Rough figures, taken from calculations and perturbed at random

Formula  Space group  System  Theory  Remark  Result
cubic indium sesquioxide  -  N–Ga defect pair (N_O–Ga_In)  approximate HSE06  -  pair binding energy (positive if bound) for neutral pair from neutral constituents 0.06 eV
tetragonal hafnium(IV) silicate  I4_1/amd  vacancy–Ti defect pair (V_Si–Ti_Hf)  approximate HSE06  Ti_Hf–v_Si can rearrange into a lower defect  ε(-/3-) − E_v 3.06 eV
3C-carborundum  -  O–B defect pair (O_C–B_C)  approximate HSE06  -  pair binding energy (positive if bound) for B_C⁻ + O_C²⁺ ⇌ (B_C-O_C)⁺ 1.09 eV
monoclinic HfO2  P21/c  C on O's site next to Sn on Hf's site  approximate HSE06  -  ε(4+/2+) − E_v 2.92 eV
α-quartz silicon(IV) oxide  -  Ga–C defect pair (Ga_Si–C_Si)  approximate HSE06  some electrons of C_Si(-2) may be the host's own; the host may rearrange around C_Si(-2)  pair binding energy (positive if bound) for E_F at the CBM 0.19 eV
monoclinic zirconium oxide  -  Ge–Cl defect pair (Ge_Zr–Cl_O)  approximate HSE06  Cl_O–Ge_Zr(+5) may not be converged; the host may rearrange around Cl_O–Ge_Zr(+5); the host may rearrange around Cl_O(+3)  pair binding energy (positive if bound) for Cl_O³⁺ + Ge_Zr⁺ + h⁺ ⇌ (Cl_O-Ge_Zr)⁵⁺ 0.78 eV
elemental silicon  -  Ni–C defect pair (Ni_i–C_Si)  approximate HSE06  -  pair binding energy (positive if bound) for C_Si⁰ + Ni_i⁰ ⇌ (C_Si-Ni_i)⁰ 0.21 eV
magnesium monoxide  -  Li–B defect pair (Li_Mg–B_Mg)  approximate HSE06  -  pair binding energy (positive if bound) for E_F at midgap 0.59 eV